According to ML-r²SCAN+U+rVV10, In3CrS6 in R-3c has an electron band mass of 1.18 m_0.